These calculated values have been blurred a little, so none is exact.

Note on Al_Zn–V_Zn in B4 zinc monoxide: (0/−) charge transition level below the CBM with approximate hybrid DFT (HSE06) is about 2.06 eV.
Our approximate hybrid DFT (HSE06) estimate of the (5−/6−) charge transition level below the CBM for N_O–Ti_Hf in ferroelectric orthorhombic hafnium(IV) oxide (remark: some electrons of N_O–Ti_Hf(-6) may be the host's own; N_O–Ti_Hf(-6) may not be converged) is -0.10 eV.
Our approximate hybrid DFT (HSE06) estimate of the (+/0) charge transition level below the CBM for Al_Hf–Zr_Hf in orthorhombic hafnium(IV) oxide (Pca2_1) is about 5.69 eV.
System: Si_In–H_i in zinc-blende indium monophosphide; functional: approximate hybrid DFT (HSE06); (2+/0) charge transition level below the CBM: about 0.60 eV.
If approximate hybrid DFT (HSE06) is used for Ga on Si's site next to P on Si's site in alpha-quartz SiO2 (P3221), the resulting (+/0) charge transition level below the CBM is about 7.37 eV.
System: a vacancy of Mo next to a vacancy of S in 2H-MoS2 (P63/mmc) (remark: a lower state of v_Mo–v_S(-1) may be missing); functional: approximate hybrid DFT (HSE06); (−/2−) charge transition level below the CBM: about 0.58 eV.
This section concerns Si_C–Ti_Si in 4H-carborundum (P6_3mc), whose (0/−) charge transition level below the CBM in approximate hybrid DFT (HSE06) is 0.1 eV.
Based on approximate hybrid DFT (HSE06), the (0/−) charge transition level below the CBM for F on O's site next to a vacancy of Mg in MgO (Fm-3m) is estimated at about 5.84 eV.
Result for Sr_Hf–Zr_Hf in baddeleyite-type hafnium(IV) oxide, approximate hybrid DFT (HSE06) level, (−/2−) charge transition level below the CBM: about 4.52 eV.
Modelling Be on Ga's site next to Fe on Ga's site in beta-Ga2O3 (C2/m) with approximate hybrid DFT (HSE06), one finds that the (0/−) charge transition level below the CBM is 2.58 eV.
Approximate PBE0 (2−/4−) charge transition level below the CBM for Zr on Sc's site next to a vacancy of Sc in cubic Sc2O3 (Ia-3) (remark: at or just beyond a band edge in HSE06): about 0.48 eV.
The predicted (3+/+) charge transition level below the CBM for Ge on Zr's site next to N on O's site in monoclinic ZrO2 (P21/c), using approximate hybrid DFT (HSE06), is about 3.08 eV.
